Estimates, from a fitted model

# ML-estimated band gap [eV]; ML-estimated characteristic Debye temperature [K]; ML-estimated formation enthalpy [eV/atom]; ML-estimated room-temperature thermal conductivity [W/(m K)]
Mn(Bi19O29)2: 2.8 230 -1.24 1.2
Ag2Zn0.94Mg0.06GeS4: 2.5 250 -0.50 0.72
NaC0.97N0.03 [I4_1/acd, no. 142]: 3.7 330 0.05 3.2
BaLa2Sn3O10: 3.9 470 -2.79 2.8
Cu1.71Ag0.29ZnSnSe4 [I-4, no. 82]: 1.0 240 -0.48 2.2
CeTmSe3: 1.1 230 -2.14 1.0
FeH4O2F3: 3.5 400 -1.64 3.0
PrPSe4: 2.0 200 -1.04 1.2
Ag3SBr0.55I0.45: 1.0 140 -0.23 0.25
Sn2SbS1.7Se0.3I3: 1.6 150 -0.40 0.49
Zn9Ge6As5P9: 1.7 370 -0.28 7.6
SrAlInTe4 [I-4, no. 82]: 1.5 170 -0.92 0.77
BaLi2GeO4: 5.6 420 -2.53 3.0
Rb0.6Cs0.4As3 [I4/mcm, no. 140]: 1.5 140 -0.30 0.8
La3MnInS7 [P63]: 2.1 260 -1.90 1.1
SrIr4In2P4: 0.41 260 -0.69 5.3
Tl2SeBr6 [P4/mnc, no. 128]: 2.1 120 -0.54 0.48
Lu0.2Yb0.8VO4: 3.7 420 -3.15 4.0
Rb2Si4O9: 7.1 540 -2.99 2.7
Hg3Bi2(SBr4)2: 2.8 120 -0.63 0.36
Cs3WClO4: 4.9 150 -2.29 0.77
Gd2Co(SeO4)2(TeO3)2: 3.3 320 -1.82 1.8
GaH3 (gallium trihydride): 5.7 260 0.17 6.0
Cu4Sn7Te0.16S15.84: 0.9 270 -0.50 1.5
In0.86Ga0.14As: 0.50 250 -0.30 8
Fe1.63Si1.37O4: 3.4 520 -2.39 3.5
Yb2MgTe4: 1.3 160 -1.35 1.2
K0.06Ag0.94RhO2: 1.7 290 -0.71 6.6
Ti3SiO8: 3.3 650 -3.21 4.1
Cs5Bi(TaS3)4: 1.3 170 -1.27 0.48
GeAs2Se3O3: 2.4 200 -0.81 2.0
LiGa(IO3)4: 4.2 260 -0.76 1.1